Machine-learning estimates, not calculations

Crystal  Case  Method  Result
θ-Al2O3  Hf substituting for Al directly beside the Zr-on-Al substitution  surrogate HSE06  binding energy (positive if they attract) (between neutral defects) 1.22 eV
monoclinic HfO2  Al on Hf's site next to interstitial Na  ML-predicted HSE06  binding energy for E_F pinned at the host's own trapped hole's level 0.47 eV
4H-SiC  Zr substituting for C beside Sb substituting for C  estimated HSE06  binding energy associated with Sb_C(+1) + Zr_C(+1) → Sb_C–Zr_C(+2) 0.1 eV
wurtzite GaN  vacancy of Ga next to a vacancy of Ga  ML-estimated HSE06  binding energy in the neutral charge state 1.22 eV